Estimates, from a fitted model

# ML-estimated ε_0; ML-estimated melting point T_m [kelvin]
lanthanum yttrium oxide (La1.49Y0.51O3): 17 2452
Te0.9Co0.1O2: 17 986
CeCrBrO4: 11 1299
samarium lutetium oxide (SmLuO3): 23 2514
cesium aluminum silver selenide (Cs3AlAg16Se11): 14 1076